Rough figures, taken from calculations and perturbed at random

Within approximate HSE06, substitutional Al on the Ga sublattice paired with Cl substituting for O in β-Ga2O3 is found to have a complex binding energy, Al_Ga(0) + Cl_O(+1) → Al_Ga–Cl_O(+1) of 0.08 eV. The Li_Zn-N_Se pair in zinc-blende ZnSe was studied in approximate HSE06, where its fixed-charge binding energy for Li_Zn(-1) + N_Se(-1) + h⁺ → Li_Zn–N_Se(-1) equals 0.2 eV. A Ge_Al substitution next to a Mg_Al substitution in α-Al2O3 [R-3c] was studied in approximate HSE06 (remark: some electrons of Ge_Al–Mg_Al(-4) may be the host's own; some electrons of Ge_Al(-3) may be the host's own), where its fixed-charge binding energy for Ge_Al(-3) + Mg_Al(-1) → Ge_Al–Mg_Al(-4) equals -0.62 eV. Within approximate HSE06, a Si_Hf substitution paired with an extra, interstitial oxygen atom in monoclinic HfO2 [P21/c] is found to have a complex binding energy for total charge -2 of 0.72 eV. Hf_Y with a neighbouring V_Y [-2] in Y2O3 [Ia-3] (bixbyite) was studied in approximate HSE06, where its migration energy (in all three dimensions) equals 3.46 eV. One Se atom in place of a host Si atom with a single F interstitial as its nearest neighbour in diamond cubic Si was studied in approximate HSE06, where its binding energy (positive if they attract) (Se_Si(+1) + F_i(-1) → Se_Si–F_i(0)) equals 1.2 eV. Within approximate HSE06, a single Mo vacancy directly beside the O_S substitutional defect in molybdenite (MoS2) [P63/mmc] (remark: O_S–v_Mo(-3) may not be converged; at or just beyond a band edge in HSE06) is found to have an energy of the -2/-3 transition above the valence band top of 1.23 eV. Within approximate HSE06, substitutional Sn on the Ge sublattice beside a C_Si substitution in SiGe, ordered as zinc blende (the real alloy is random) (remark: C_Si–Sn_Ge(0) can rearrange into a lower defect; C_Si(0) can rearrange into a lower defect; Sn_Ge(0) can rearrange into a lower defect) is found to have a binding energy at E_F = mid-gap of 0.03 eV. Be on C's site next to a vacancy of C in diamond was studied in approximate HSE06 (remark: Be_C–v_C(-3) may not be converged), where its -2/-3 level relative to the VBM equals 4.27 eV. As on Ga's site next to C on As's site in zinc-blende GaAs [F-43m] was studied in approximate HSE06, where its charge-neutral pair binding energy equals 1.21 eV. Hf on the Al site next to Si replacing an Al atom in wurtzite AlN [P63mc] was studied in approximate HSE06, where its +1/0 ionization level above the VBM equals 4.37 eV. A Sb atom occupying a Ge site next to a Ge vacancy in germanium was studied in approximate HSE06, where its charge-neutral pair binding energy equals 1.39 eV.